Rough figures, taken from calculations and perturbed at random.

Our approximate HSE06 hybrid DFT estimate of the complex binding energy (positive means attraction) for (Fe_Ga-Sc_Ga)[0] formed from Fe_Ga[0] + Sc_Ga[0] for a Fe_Ga-Sc_Ga pair in wurtzite gallium nitride is about -0.29 eV.
The entry for a C_N-Li_Al pair in wurtzite aluminum nitride (remark: C_N–Li_Al can rearrange into a lower defect) records the approximate r2SCAN meta-GGA complex binding energy (positive means attraction) for (C_N-Li_Al)[3-] formed from C_N[-] + Li_Al[2-] as about -1.79 eV.
Note that the approximate HSE06 hybrid DFT complex binding energy (positive means attraction) for Fermi energy at the conduction band edge for Ge on Al's site next to a vacancy of Al in wurtzite AlN (P63mc) (remark: v_Al can rearrange into a lower defect) is 0.2 eV.
Note on a La_Al-La_Al pair in alpha-alumina: complex binding energy (positive means attraction) for (La_Al-La_Al)[-] formed from La_Al[0] + La_Al[0] + e⁻ with approximate HSE06 hybrid DFT is 0.42 eV.
Modelling Mg on Si's site next to interstitial H in beta-Si3N4 (P63/m) with approximate r2SCAN meta-GGA, one finds that the complex binding energy (positive means attraction) for (Mg_Si-Hᵢ)[3-] formed from Mg_Si[2-] + Hᵢ[-] is -0.62 eV.
With exchange and correlation described by approximate r2SCAN meta-GGA, the complex binding energy (positive means attraction) for (C_N-C_Si)[+] formed from C_N[+] + C_Si[0] for a C_N-C_Si pair in β-silicon nitride is about 0.8 eV.
We report the approximate HSE06 hybrid DFT complex binding energy (positive means attraction) for (Ca_Ga-Sn_Ga)[+] formed from Ca_Ga[0] + Sn_Ga[+] for a Ca_Ga-Sn_Ga pair in hexagonal gallium nitride as 0.07 eV.
The approximate HSE06 hybrid DFT number for the complex binding energy (positive means attraction) for Fermi energy at the conduction band edge of a F_O-Oᵢ pair in o-hafnium oxide (Pca2₁, #29) (remark: the host may rearrange around F_O–O_i(-3)) is about 0.88 eV.
The approximate HSE06 hybrid DFT data give the complex binding energy (positive means attraction) for (Ge_Si-Zn_Si)[+] formed from Ge_Si[0] + Zn_Si[+] for a Ge_Si-Zn_Si pair in silicon-I as about 0.2 eV.
For a N_O-P_Si pair in zircon-type ZrSiO₄, the approximate r2SCAN meta-GGA complex binding energy (positive means attraction) for (N_O-P_Si)[0] formed from N_O[-] + P_Si[+] is about 1.0 eV.
Checked the approximate HSE06 hybrid DFT complex binding energy (positive means attraction) for (F_O-N_O)[3+] formed from F_O[+] + N_O[2+] for a F_O-N_O pair in bixbyite yttrium oxide and got 0.14 eV.
The complex binding energy (positive means attraction) for (F_S-N_S)[0] formed from F_S[+] + N_S[-] for a F_S-N_S pair in 2H-molybdenum disulfide, according to approximate r2SCAN meta-GGA, is 1.34 eV.
The approximate HSE06 hybrid DFT prediction for the complex binding energy (positive means attraction) for Fermi energy at mid-gap of N on Se's site next to a vacancy of Se in zinc-blende ZnSe (F-43m) is about 0.9 eV.
The table lists the approximate r2SCAN meta-GGA complex binding energy (positive means attraction) for (Fᵢ-Fᵢ)[0] formed from Fᵢ[-] + Fᵢ[+] for a Fᵢ-Fᵢ pair in diamond-cubic germanium (Fd3̄m, #227) as about 1.0 eV.
For N on O's site next to interstitial F in bixbyite In2O3 (Ia-3) (remark: N_O–F_i(+4) can rearrange into a lower defect; N_O–F_i(+4) may not be converged; N_O–F_i can rearrange into a lower defect; F_i can rearrange into a lower defect), we find the approximate HSE06 hybrid DFT complex binding energy (positive means attraction) for (N_O-Fᵢ)[4+] formed from N_O[4+] + Fᵢ[0] to be 0.90 eV.
